Values estimated by a neural network for known or invented materials

We ran ML-r²SCAN on ZrTiSi2 [Amm2] and found that its elastic modulus c11 is 265 GPa.

We ran ML-r²SCAN on LuSeF [R-3m, #166] and found that its elastic modulus c11 is 130 GPa.

We ran ML-r²SCAN on AgHf3Ti8S16 [C2221] and found that its elastic modulus c11 is 145 GPa.

We ran ML-r²SCAN on FeIr6Os3 [C2221] and found that its elastic modulus c11 is 594 GPa.

When MgZrInTe6As2 [Cmmm, #65] is calculated with ML-r²SCAN+rVV10, the elastic modulus c11 is 78 GPa.

When Sr2As2O7 [Aea2] is calculated with ML-r²SCAN, the elastic modulus c11 is 117 GPa.

We ran ML-r²SCAN on Au3Si [Pnma, #62] and found that its elastic modulus c11 is 154 GPa.

We ran ML-r²SCAN on Zn2Ag6Sn24Pd5 [I4/mmm, #139] and found that its elastic modulus c11 is 97 GPa.

We ran ML-r²SCAN on Sr4In3Sn9Pt8 [I4mm, #107] and found that its elastic modulus c11 is 122 GPa.

When Y3Se2S [Fm-3m, #225] is calculated with ML-r²SCAN+rVV10, the elastic modulus c11 is 185 GPa.

When Ra6Sc3AsRu2S12O [C2/m, #12] is calculated with ML-r²SCAN, the elastic modulus c11 is 106 GPa.

We ran ML-r²SCAN on HgBeO2 [R-3m, #166] and found that its elastic modulus c11 is 199 GPa.

When Lu4Al2Zn [R-3m, #166] is calculated with ML-r²SCAN, the elastic modulus c11 is 123 GPa.

When Mn6InP4 [P-6m2, #187] is calculated with ML-r²SCAN, the elastic modulus c11 is 168 GPa.

When MgPdCo [Imma, #74] is calculated with ML-r²SCAN, the elastic modulus c11 is 197 GPa.

We ran ML-r²SCAN on Rh4ZnNi2 [P4/mmm, #123] and found that its elastic modulus c11 is 357 GPa.

When Nb3AlB8 [P6/mmm] is calculated with ML-r²SCAN, the elastic modulus c11 is 618 GPa.

We ran ML-r²SCAN+U on BaMn2Nb2O8 [R-3, #148] and found that its elastic modulus c11 is 162 GPa.

When Bi12KO20 [I23, #197] is calculated with ML-r²SCAN+U, the elastic modulus c11 is 100 GPa.

When Ni3MgV4O14 [P1] is calculated with ML-r²SCAN, the elastic modulus c11 is 176 GPa.

When InGaSn [I4mm, #107] is calculated with ML-r²SCAN, the elastic modulus c11 is 59 GPa.

When LiPSe2 [P2_12_12_1, #19] is calculated with ML-r²SCAN+rVV10, the elastic modulus c11 is 40 GPa.

When Mn4TaN5 [R-3m, #166] is calculated with ML-r²SCAN, the elastic modulus c11 is 368 GPa.

We ran ML-r²SCAN on HfTi6Mn8Al [Pm-3m, #221] and found that its elastic modulus c11 is 151 GPa.